Estimates for ideal, clean interfaces

With surrogate r²SCAN+rVV10, we obtain for NbIr (100) with a ZrGe<sub>2</sub> (010) overlayer a work of separation W<sub>sep</sub> of 4.36 J/m^2. With surrogate r²SCAN+rVV10, we obtain for Rh (100) with a Li (110) overlayer a work of separation W<sub>sep</sub> of 3.35 J/m^2. Calculations on hexagonal CdS (0001)A with a SrMg<sub>2</sub>Sb<sub>2</sub> (0001) overlayer with surrogate r²SCAN+rVV10 yield a work of separation W<sub>sep</sub> of 0.8 J/m^2. With surrogate r²SCAN+rVV10, we obtain for YPd<sub>3</sub> (111) with a Mg (0001) overlayer a work of separation W<sub>sep</sub> of 2.36 J/m^2. Calculations on P4/nmm TaMoN(001) on P-3m1 TiSe2(0001) with surrogate r²SCAN+rVV10 yield a work of separation W<sub>sep</sub> of 1.36 J/m^2. With surrogate r²SCAN+rVV10, we obtain for R-3m PtTe(0001) on Amm2 La4O4Se3(100) (remark: this method failed a lab check: work of separation) a work of separation W<sub>sep</sub> of 0.41 J/m^2. With surrogate r²SCAN+rVV10, we obtain for I41/amd Mo2N(100) on I4/mmm Gd2BiO2(103) a work of separation W<sub>sep</sub> of 2.1 J/m^2. With surrogate r²SCAN+rVV10, we obtain for Fm-3m ThSe(100) on Fm-3m CaS(100) (remark: this method failed a lab check: work of separation) a work of separation W<sub>sep</sub> of 1.01 J/m^2.